Estimates for ideal, clean interfaces

Q: What does ML-estimated r2SCAN+rVV10 give for V5Si3(101) (I4/mcm) on top of Mo2C(010) (Pbcn)?
A: The work of separation is 5.28 J m⁻².